Estimates from a network trained on simulations for real and hypothetical materials (not calculations):

compound & space group & system & functional & remark & result \\
\hline
P in the Pt matrix (T = 500 K) & - & - & ML-r²SCAN & - & free energy of segregation to grain boundaries -1.5 eV \\
Y3Ni & Pnma & - & ML-r²SCAN & - & shear modulus 20 GPa \\
RhSbS4 & C2/m & - & ML-r2SCAN and r2SCAN+rVV10 & - & electronic permittivity 10 \\
La2InAl2 & P4/mbm & - & ML-r²SCAN & - & plasma frequency 2.9 eV \\
Sn2GeMo6O6 & P-1 & - & ML-r²SCAN & - & bulk modulus 101 GPa \\
BaAg3In2 & P6/mmm & - & ML-r²SCAN & - & formation energy -0.3 eV per atom \\
CrSBr (001) (Pmmn)/Cu2ZnSnS4 (100) (I-4) heterointerface & - & - & ML-r2SCAN+rVV10 with HSE06 band edges & - & valence offset (film less substrate) -0.2 eV \\
NaGaS2 & P3m1 & (10-11) surface & ML-r²SCAN & - & surface energy 0.3 J/m² \\
Ag2La2O2SeS & Pm & - & ML-r²SCAN & - & hole mass 0.8 m_e \\
Mg3GeO5 & Pmma & - & ML-r²SCAN & without LO-TO splitting & highest zone-center phonon 813 cm⁻¹ \\
Bi3Ru gate on a-HfO2, interfacial oxygen 4.5 nm⁻² & - & - & ML-r²SCAN & a learned potential made the glass & unrelaxed work of separation 1.8 J/m² \\
Ga0.375In0.625As–AlSb0.6875As0.3125 heterointerface, coherently strained to (001)-oriented GaSb & - & - & ML-HSE06 + SOC & this method failed a lab check & hole barrier from the first layer into the second 0.1 eV \\
NiMg2Zn & Fm-3m & - & ML-r²SCAN & - & formation energy -0.1 eV per atom \\
CaLa4Zn & P4/mmm & - & ML-r²SCAN & - & predicted band gap 0.0 eV \\
Fm-3m Pt(111) on Pm-3m Rb3AuO(110) & - & - & ML-r2SCAN+rVV10 with HSE06 band edges & this method failed a lab check & electron barrier 0.7 eV \\
Hg3AsSe4Br & P63mc & - & ML-r²SCAN & - & formation energy -0.3 eV per atom \\
K2TiS3 & C2/c & - & ML-r2SCAN+rVV10 & - & mean lattice thermal conductivity with one isotope of each element at 300 K by the Boltzmann equation in r2SCAN 1.0 W/(m K) \\
β-In0.5Al1.5O3–β-Al0.5In0.25Ga1.25O3 heterointerface, coherently strained to (010)-oriented β-AlGaO3 & - & - & an ML model of a dielectric-dependent hybrid + SOC & this method failed a lab check & hole barrier from the first layer into the second -0.3 eV \\
CoIn8 & P4/nbm & - & ML-r²SCAN & - & formation energy 0.1 eV per atom \\
amorphous Si62Al34Y4 oxynitride with 40% N & - & - & an ML model of a learned potential & - & density 2.9 g/cm³ \\
LaCo3Ni2 & P6/mmm & (11-22)-oriented surface & ML-r²SCAN & - & adsorption energy of N by r2SCAN -1.5 eV \\
Mn2Al2CoN5 & Pmn21 & - & ML-PBEsol & - & formation energy -0.7 eV per atom \\
a-SiO2-HfO2-La2O3-Nb2O5 (molar ratio 65.9:24.2:6.6:3.3) & - & - & ML-r2SCAN with HSE06's shift & a learned potential made the glass; this method failed a lab check & predicted Tauc gap 5.1 eV \\
Ca5Ag3 on 4H-SiC(000-1) & - & - & ML-r2SCAN with HSE06 band edges & this method failed a lab check & electron barrier 2.4 eV \\
a-Si0.63N0.22H0.15 (ρ = 2.244 g/cm³) & - & - & ML-r²SCAN & a learned potential made the glass & static dielectric constant 12 \\
InSb/InAs on AlSb(110) & - & - & ML-HSE06 + SOC & this method failed a lab check & hole barrier from the first layer into the second 0.9 eV \\
Ti4MgSbSn2 & P-6m2 & - & ML-r²SCAN & - & plasma frequency 2.4 eV \\
SiTe2 (0001) (P-3m1) on a Cu2SiSe3 (010) (Cc) substrate, lattice match 2 & - & - & ML-r2SCAN+rVV10 with HSE06 band edges & this method failed a lab check & electron barrier 0.8 eV \\
BeTa2O7 & I-4m2 & (100)-oriented surface & ML-r²SCAN & - & surface energy 0.6 J/m² \\
a-W26Te26Ga25Se23 & - & - & ML-r2SCAN+rVV10 & a learned potential made the glass & density 7.5 g/cm³ \\
La2UO6 & Immm & - & ML-r²SCAN & - & electron effective mass 4 electron masses \\
PbSiO4 & P-1 & O diffusion via vacancies, ion charge: -2, path: the easiest & ML-r2SCAN on a learned potential's paths & - & migration barrier 0.8 eV \\